Rough figures, taken from calculations and perturbed at random

Calculations on a pair made of vanadium incorporated on the Si sublattice and As incorporated on the Si sublattice in 4H-carborundum with approximate HSE yield an E_bind for As_Si• + vanadium_Si′ -> (As_Si–vanadium_Si)× (energy released on pairing) of 0.62 eV. Calculations on the Hf_Al–C_O pair in corundum (aluminum(III) oxide) with approximate HSE yield an E_bind for C_O• + Hf_Al• -> (C_O–Hf_Al)•• (energy released on pairing) of 0 eV. With approximate HSE, we obtain for the S_C–O_C pair in carbon [#227] (remark: O_C–S_C(0) has rearranged away from the named sites) an E_bind for O_C× + S_C× -> (O_C–S_C)× (energy released on pairing) of 6.31 eV. With approximate HSE, we obtain for the Si_Zr–Mg_Zr pair in monoclinic zirconium(IV) oxide [#14] (remark: the host may rearrange around Mg_Zr–Si_Zr(0)) a (2-/0) charge transition level above the VBM of 1.84 eV. With approximate HSE, we obtain for the Hᵢ–V_As pair in B3 aluminium arsenide an E_bind for V_As′ + Hᵢ′ -> (V_As–Hᵢ)′′ (energy released on pairing) of 0.39 eV. Calculations on the W_Hf–Sn_Hf pair in monoclinic hafnium(IV) oxide with approximate HSE yield a (3-/2-) charge transition level above the VBM of 5.01 eV. With approximate HSE, we obtain for the Si_Y–Si_Y pair in cubic yttrium sesquioxide (remark: the host may rearrange around Si_Y–Si_Y(+4)) an E_bind for Si_Y•• + Si_Y•• -> (Si_Y–Si_Y)•••• (energy released on pairing) of 0.86 eV. With approximate HSE, we obtain for the V_Cd–Ag_Cd pair in zinc-blende cadmium(II) telluride (remark: Ag_Cd–v_Cd can rearrange into a lower defect) an E_bind for Fermi level in the middle of the gap (energy released on pairing) of -0.4 eV.